Machine-learning estimates, not calculations

According to estimated HSE06, a complex of a Si_Al substitution and interstitial C in wurtzite AlN (P63mc) has a E_B (neutral) of 3.17 eV.
According to ML-HSE06, the Y_Ca substitutional defect adjacent to C on the F sublattice in α-CaF2 (remark: shallow levels aren't counted) has a ε(+2/+1) − E_V of 4.05 eV.
At the ML-predicted r2SCAN level, N migration by the interstitial mechanism in ZnO (P63mc) (wurtzite, charge +3) shows a kinetic barrier to long-range diffusion of 1.38 eV.
At the ML-estimated HSE06 level, a complex of Ca in place of one Ga atom and a Ti atom occupying a Ga site in zinc-blende GaAs (remark: shallow levels aren't counted) shows a transition level above valence band (0/-1) of 1.02 eV.
At the ML-r2SCAN level, interstitial He atoms [0] in AlAs (F-43m) (zinc-blende) shows a migration barrier of 0.83 eV.
According to surrogate r2SCAN, Br(i) in the +3 charge state in α-Al2O3 has an energy barrier for diffusion (excluding formation) of 2.69 eV.
According to ML-predicted HSE06, C substituting for Ga paired with Li at a Ga site in beta-Ga2O3 (C2/m) has a neutral-state association energy of 4.2 eV.
According to surrogate HSE06, substitutional K on the Hf sublattice paired with Y replacing a Zr atom in HfZrO4 (Pc) (an ordered alloy) (remark: shallow levels aren't counted) has a transition level above valence band (+1/0) of 0.65 eV.
According to estimated HSE06, Ga on Sn's site next to Lu on Sn's site in rutile SnO2 (P42/mnm) (remark: shallow levels aren't counted) has a ε(+1/0) − E_V of 0.33 eV.
According to ML-predicted HSE06, mobile interstitial Cr [+2] in SiGe (F-43m) (ordered zinc-blende) has a migration barrier of 0.84 eV.
According to ML-predicted HSE06, Fe on In's site next to S on O's site in bixbyite In2O3 has a neutral complex dissociation energy of 0.37 eV.
According to estimated HSE06, a Mn_i interstitial paired with a Na atom at an interstitial site in diamond cubic Si (remark: shallow levels aren't counted) has a ε(+2/+1) − E_V of 0.65 eV.
According to ML-r2SCAN, Ni(i) [+1] in hexagonal La2O3 has a hopping barrier for long-range diffusion of 0.66 eV.
According to surrogate HSE06, an extra Cl atom between lattice sites and Al on the B sublattice on neighbouring sites in cubic BN has an energy released by the reaction Al_B(0) + Cl_i(+1) → Al_B–Cl_i(+1) of 0.35 eV.
According to ML-HSE06, a single O vacancy and the O-on-Hf substitution on neighbouring sites in HfO2 (Pca21) (remark: shallow levels aren't counted) has a transition level above valence band (-2/-3) of 4.48 eV.
According to ML-estimated HSE06, a complex of In on the Zr site and a Se_O substitution in monoclinic ZrO2 has a binding energy associated with In_Zr(-1) + Se_O(+2) → In_Zr–Se_O(+1) of 0.96 eV.
According to ML-HSE06, a complex of a B atom occupying a Si site and interstitial Cu in α-quartz SiO2 has a binding energy (positive if they attract) (between neutral defects) of 6.24 eV.
According to ML-predicted HSE06, one Mg atom in an interstitial position as a nearest neighbour of an interstitial Cu atom in MgO (Fm-3m) has a neutral binding energy of 1.69 eV.
According to ML-predicted HSE06, the nearest-neighbour configuration of the Mn-on-Y substitution and the Ti_Y substitutional defect in bixbyite Y2O3 has a binding energy (positive if they attract) (Mn_Y(-2) + Ti_Y(-1) → Mn_Y–Ti_Y(-3)) of -0.05 eV.
At the ML-estimated HSE06 level, a nearest-neighbor pair of P replacing a N atom and a Ga_N substitution in wurtzite GaN (remark: shallow levels aren't counted) shows a transition level above valence band (+1/0) of 1.84 eV.
According to ML-estimated HSE06, Au on Ge's site next to interstitial F in germanium (remark: shallow levels aren't counted) has a (+1/0) level measured from the valence band maximum of 0.02 eV.
According to ML-estimated HSE06, interstitial Al with charge +3 in MoS2 (P63/mmc) (bulk 2H) has a kinetic barrier to long-range diffusion of 1.2 eV.
According to estimated HSE06, P substituting for O next to Ti on the Ge site in quartz-type GeO2 (remark: shallow levels aren't counted) has a charge transition level (+1/0) below the conduction band minimum of 2.53 eV.
According to ML-predicted HSE06, interstitial F and the Si_Be substitutional defect side by side in α-BeO has an energy released by the reaction Si_Be(+2) + F_i(0) → Si_Be–F_i(+2) of -0.02 eV.